Machine-learning estimates, not calculations

polar orthorhombic HfO2, interstitial Se atom in charge state +2 by ML-r2SCAN => kinetic barrier to long-range diffusion 1.45 eV
4H-SiC, Re on the C site beside P in place of one Si atom by ML-HSE06 => complex binding energy, P_Si(+1) + Re_C(+3) → P_Si–Re_C(+4) -1.43 eV
alpha-Al2O3, nearest-neighbor pair of Te at an O site and Cl substituting for O by ML-HSE06 => energy released by the reaction Cl_O(+1) + Te_O(+2) → Cl_O–Te_O(+3) 0.06 eV